These calculated values have been blurred a little, so none is exact

Crystal, Space group, System, Functional, Remark, Result
α-Al2O3, -, Si on Al's site next to Ti on Al's site, approximate HSE06, -, distance of the -2/-3 level below the conduction band 0.11 eV
zinc-blende GaSb, -, complex of a missing Sb atom and a H interstitial, approximate HSE06, v_Sb–H_i can rearrange into a lower defect; v_Sb can rearrange into a lower defect, E_B (neutral) 2.63 eV
beta-Ga2O3, C2/m, first-neighbour pair formed by a single N atom replacing O and Be at a site normally held by Ga, approximate HSE06, Be_Ga–N_O(+2) has rearranged away from the named sites; the host may rearrange around Be_Ga–N_O(+2); Be_Ga–N_O(+1) is lower with its parts further apart, position of the +2/+1 level above the VBM 1.89 eV
germanium, -, first-neighbour pair formed by substitutional P on the Ge site and a vacant Ge site, approximate HSE06, -, binding energy (positive if they attract) (Fermi level at the conduction band's bottom) 1.39 eV